# Values estimated by a neural network for possibly hypothetical materials (not calculations)

4H-SiC(0001)/Ti₂N interface / ML-DFT-r2SCAN / interfacial energy: 1.72 J/m²
Pt(111) on Al-ended Ti2AlC(0001) (211 MAX structure) / ML-r²SCAN+rVV10 (remark: this method failed a lab check) / work of separation W_sep: 4.85 J/m²
ordered MgZnNCl₀.₅Br₀.₅(010) surface [Pbca] / ML-r²SCAN+rVV10 / ionization potential: 5.44 eV
MgSiAsP [Cc], silicon-site niobium (NbSi) / ML-r²SCAN with HSE06 band edges (remark: further charges may be stable) / ε(0/1+) − Ev: 0.83 eV
MoMgO₃ [Cc], at a temperature of 300 K / ML-r²SCAN+U / lattice thermal conductivity κl in the absence of isotopic disorder: 10.9 W/(m K)
bilayer IrSeCl / ML-r²SCAN+rVV10 (remark: this method failed a lab check) / ideal work of separation: 0.290 J/m²
Al(111)/single-layer BiOCl contact / ML-r²SCAN+rVV10 with HSE06 band edges (remark: this method failed a lab check) / electron injection barrier: -0.27 eV
cubic MgAg(100)/rhombohedral MgAl₂Se₄(0001) / ML-r²SCAN+rVV10 with HSE06 band edges (remark: this method failed a lab check) / electron injection barrier: 0.07 eV
RhPdSi [F-43m] / ML-DFT-r2SCAN / predicted energy band gap: 0.00 eV
Si₁₈Ge₂₅Te₅₇ glass / ML-r²SCAN+rVV10 (remark: a learned potential made the glass) / energy of formation: 0.06 eV per atom
Si0.6875Ge0.3125/Si0.125Ge0.875 on Ge(001) / ML-HSE06 + spin-orbit coupling (remark: this method failed a lab check) / CBM of Si₀.₁₂₅Ge₀.₈₇₅ relative to Si₀.₆₈₇₅Ge₀.₃₁₂₅: 0.54 eV
Fm-3m Xe(100) on R-3c NaNO3(0001) / ML-r²SCAN+rVV10 with HSE06 band edges / VBM of Xe relative to NaNO₃: 0.04 eV
P63mc AlN(0001)B on I4122 CdAs2(100) / ML-r²SCAN+rVV10 with HSE06 band edges / VBM of AlN relative to CdAs₂: -2.00 eV
eulytite (Bi₄Si₃O₁₂), interstitial nickel atom (Niᵢ) / an ML model of the study of a defect (r²SCAN, against HSE06's band edges) (remark: further charges may be stable) / defect formation energy at mid-gap under the most favorable growth conditions: 2.12 eV
Ru3SnC [Pm-3m], (210) surface / ML-RPBE / RPBE adsorption energy of O: 0.14 eV
RhCo₂FeCdY₆ [P1], neutral rhodium vacancy defect (VRh), μ_Rh at the Rh-rich limit / ML-DFT-r2SCAN / E_form: 2.25 eV